Estimated by a model fitted to DFT

Within ML-r2SCAN+rVV10, tetragonal CuGaS₂(110)/pyrochlore Lu₂Sn₂O₇(110) is found to have a W_sep of 0.91 J/m2.

hexagonal NbB₂(10-11)/orthorhombic LaYO₃(001) was studied in ML-r2SCAN+rVV10 (remark: this method failed a lab check: work of separation), where its W_sep equals 1.6 J/m2.

orthorhombic Cu₃Sn(100)/tetragonal GeO₂(100) was studied in ML-r2SCAN+rVV10 (remark: this method failed a lab check: work of separation), where its W_sep equals 0.41 J/m2.

bcc Na(110)/cubic HfB₁₂(100) was studied in ML-r2SCAN+rVV10, where its W_sep equals 1.55 J/m2.

Within ML-r2SCAN+rVV10, Pm-3m NdCd(111) on Fm-3m RbF(100) (remark: this method failed a lab check: work of separation) is found to have a W_sep of 0.56 J/m2.

hexagonal TaSi₂(10-11)/tetragonal HfO₂(100) was studied in ML-r2SCAN+rVV10 (remark: this method failed a lab check: work of separation), where its W_sep equals 1.5 J/m2.

P63/mmc Ti2AlN(10-10) on P4/mmm TaRu(110) was studied in ML-r2SCAN+rVV10, where its W_sep equals 2.58 J/m2.

antifluorite K₂S(111)/orthorhombic RuAs₂(010) was studied in ML-r2SCAN+rVV10, where its W_sep equals 0.3 J/m2.

Within ML-r2SCAN+rVV10, Fm-3m Cu(100) on P63/mmc Tc(10-11) is found to have a W_sep of 4.15 J/m2.

R-3m PdCoO2(0001) on P63/mmc Na3P(0001) was studied in ML-r2SCAN+rVV10 (remark: this method failed a lab check: work of separation), where its W_sep equals 2.35 J/m2.

tetragonal ZnSnAs₂(110)/tetragonal Bi₂OS₂(001) was studied in ML-r2SCAN+rVV10, where its W_sep equals 0.39 J/m2.

I4/mcm Ni2B(211) on I4/mcm Co2B(101) was studied in ML-r2SCAN+rVV10, where its W_sep equals 4.54 J/m2.

Within ML-r2SCAN+rVV10, tetragonal Sr₂Nb₅O₉(001)/tetragonal HfO₂(001) (remark: this method failed a lab check: work of separation) is found to have a W_sep of 1.54 J/m2.

Within ML-r2SCAN+rVV10, orthorhombic Sr₂Sn(100)/orthorhombic perovskite NaMgF₃(010) is found to have a W_sep of 0.71 J/m2.

tetragonal MgF₂(110)/hexagonal BaNiO₃(10-10) was studied in ML-r2SCAN+rVV10, where its W_sep equals 0.38 J/m2.

tetragonal Hf₅Te₄(100)/marcasite-type NiSb₂(010) was studied in ML-r2SCAN+rVV10, where its W_sep equals 1.22 J/m2.

Within ML-r2SCAN+rVV10, Td-WTe₂(001)/hexagonal Pt₂Si₃(0001) is found to have a W_sep of 0.8 J/m2.

hexagonal ZrB₂(10-11)/rhombohedral RbErS₂(10-14) was studied in ML-r2SCAN+rVV10 (remark: this method failed a lab check: work of separation), where its W_sep equals 1.14 J/m2.

Within ML-r2SCAN+rVV10, orthorhombic SrRuO₃(010)/B2 TiRe(100) is found to have a W_sep of 5.17 J/m2.

Within ML-r2SCAN+rVV10, cubic RuAl(110)/fcc Rh(100) is found to have a W_sep of 4.84 J/m2.

I4/mmm Sr2TiO4(001) on F-43m GaAs(100) was studied in ML-r2SCAN+rVV10, where its W_sep equals 1.18 J/m2.

Within ML-r2SCAN+rVV10, orthorhombic CuTe(001)/orthorhombic PtGe(101) is found to have a W_sep of 0.75 J/m2.

Within ML-r2SCAN+rVV10, cubic Ca(110)/cubic ZnAl₂O₄(100) (remark: this method failed a lab check: work of separation) is found to have a W_sep of 3.35 J/m2.

Fd-3m C(111) on P-3m1 BaMg2As2(10-11) was studied in ML-r2SCAN+rVV10, where its W_sep equals 1.3 J/m2.